These calculated values have been blurred a little, so none is exact.

If approximate HSE06 is used for a complex of a gallium monovacancy and indium on the gallium site in α-GaN (remark: In_Ga–v_Ga can rearrange into a lower defect), the resulting (0/1-) defect level above the top of the valence band is about 1.64 eV.
Within the approximate r2SCAN+rVV10 with HSE06 band edges approximation, the electron injection barrier for BaI2(001) (Pnma) with a TiB(101) (Pnma) overlayer (remark: this method failed a lab check: a barrier's change between two metals on one substrate) takes the value 0.48 eV.
The VBM of In0.5Al0.5As relative to InP for the In0.5Al0.5As-on-InP(001) heterointerface, according to approximate r²SCAN, is about 0.14 eV.
If approximate HSE06 is used for a complex of an interstitial hydrogen atom and an interstitial fluorine atom in m-HfO2 (remark: F_i–H_i can rearrange into a lower defect), the resulting metastable (0/1-) defect level below the bottom of the conduction band is about -0.3 eV.
Note that the approximate r2SCAN+rVV10 with HSE06 band edges electron injection barrier for BaSnO3(100) (Pm-3m) with a CaTi2O4(001) (Cmcm) overlayer (remark: this method failed a lab check: a barrier's change between two metals on one substrate) is -1.3 eV.
With approximate HSE06, the pair binding energy (energy cost of separating the pair) for neutral defects for a complex of phosphorus on the germanium site and aluminum on the germanium site in alpha-quartz GeO2 (No. 152) is 5.8 eV.
For the metastable (2-/3-) defect level above the top of the valence band of a complex of tungsten on the hafnium site and scandium on the hafnium site in ordered Hf0.5Zr0.5O2 (No. 7, alloy in an ordered configuration), approximate PBE0 yields 5.30 eV.
Applied to the junction between Hg0.3125Cd0.6875S and Hg0.6875Cd0.3125S, pseudomorphic on InP(001), approximate HSE06 + spin-orbit coupling gives the CBM of Hg0.6875Cd0.3125S relative to Hg0.3125Cd0.6875S as -0.56 eV.
Estimated electron Schottky barrier shift Δφ_Bn for B for Si in plane 5 (site 1, with 4 Si as neighbours) at a contact of amorphous Ti0.50Si0.50 on Si, sample 17 (approximate r2SCAN (VASP, relaxed)): 0.88 eV.
For Be in place of Ga or In at the interface of In0.25Ga0.75As on GaAs(001) (0.78×10¹⁴ per cm²), the dopant energy at the interface relative to that in bulk In0.25Ga0.75As expected from approximate r²SCAN is 0.05 eV.
